Estimated by a model fitted to DFT

Formula, Method, Remark, Work of separation per unit area [J m⁻²]
Cmcm SrSn(001)/P6_3/mmc Ti2AlC(0001), ML-predicted r2SCAN+rVV10, -, 2.06
Pm-3m Cu3Au(100)/Fm-3m K2Se(110), ML-predicted r2SCAN+rVV10, this method failed a lab check: work of separation, 0.9